Task: estimate the ML-r²SCAN result for the (5-4-13) surface plane of Fe8Al (space group R-3).
Answer: γ_surf 2.53 J/m²

Q: What does ML-r²SCAN give for BaPdAgF2 (space group P4/nmm)?
A: The G-modulus is 23.8 GPa.

Q: What does ML-HSE give for a missing N atom in C20H20AgF6N4Sb (space group I-4) (remark: further charges may be stable)?
A: The E(0/−1) - E_VBM is 2.96 eV.

Q: What does ML-r²SCAN give for BaCaNbTlO6 (space group Pnma)?
A: The mh* is 2.74 m₀.